Estimates, from a fitted model

Columns: ML-estimated average volume per atom [Å³]; ML-estimated bulk modulus [GPa]; ML-estimated formation enthalpy [eV/atom]; ML-estimated Debye temperature [K]
Tl2Cd0.7Hg0.3SiTe4: 31.0 22.7 -0.30 120
Sr3MgTa0.04Nb1.96O9 (P-3m1): 12.79 142 -3.24 500
K3Nb4F23: 16.11 14.2 -3.27 210
Na3Nb3B2O12: 11.86 123 -2.70 490
Dy2Se4O11: 14.64 40.1 -1.88 260
NaPLi2OCl6: 21.6 16.7 -1.72 230
La2SGe2: 24.8 79 -1.40 300
KCrCl3: 25.2 19.8 -1.76 210